Estimates for ideal, clean interfaces

With estimated r2SCAN+rVV10, we obtain for Fm-3m ThN(100) on Cmcm NaAlF4(010) (remark: this method failed a lab check: work of separation) a work of separation (WoS) of 0.85 J/m².
Calculations on L21 Co₂MnGe(110) on top of hexagonal Hf₂S(101̄0) with estimated r2SCAN+rVV10 yield a work of separation (WoS) of 2.76 J/m².
Calculations on CuZn(110)/NbO(110) with estimated r2SCAN+rVV10 (remark: this method has passed no lab check, and failed one on pairs that react) yield an interfacial cleavage energy of 2.44 J/m².
Calculations on 2H delafossite AgAlO₂(101̄0) on top of cubic AlAs(110) with estimated r2SCAN+rVV10 yield a work of separation (WoS) of 0.99 J/m².